Machine-learning estimates, not calculations

ML-estimated HSE06 gives the Li_Ge-Fe_i complex in rutile GeO2 a binding energy of the 0 complex of 3.92 eV.
ML-predicted DFT-HSE06 gives substitutional Sc on the Si site neighboring a vanadium interstitial defect in α-quartz SiO2 (No. 154) an E_b (neutral pair from neutral constituents, > 0 is attractive) of 5.7 eV.
ML-predicted HSE06 gives the Ga_Sb-Cu_i pair in zinc-blende GaSb a fixed-charge binding energy (q = -1) of 0.79 eV.
estimated HSE06 predicts that interstitial F next to interstitial vanadium (V, which isn't a vacancy) in rutile SnO2 (P42/mnm) has a pair binding energy (positive = bound) for (F(i)–vanadium(i))^{0} from F(i)^{-1} + vanadium(i)^{+1} of 0.92 eV.
surrogate HSE06 predicts that Ta at a Hf site beside a C atom occupying a Hf site in monoclinic HfO2 (P21/c) (remark: shallow levels aren't counted) has an energy of the +1/-1 transition above the valence band top of 4.01 eV.
ML-predicted HSE06 gives As at a N site next to Ti on the Al site in wurtzite AlN (remark: shallow levels aren't counted) a thermodynamic +3/+2 level above the valence band of 0.22 eV.
ML-predicted HSE06 gives the Pd_Si-Na_i complex in diamond cubic Si (Fd-3m) a binding energy (positive if they attract) (Pd_Si(0) + Na_i(+1) → Pd_Si–Na_i(+1)) of 0.24 eV.
ML-HSE06 predicts that As substituting for Al with one Mo atom in place of a host Al atom as its nearest neighbour in alpha-Al2O3 (R-3c) has a binding energy associated with As_Al(+1) + Mo_Al(+1) → As_Al–Mo_Al(+2) of -0.05 eV.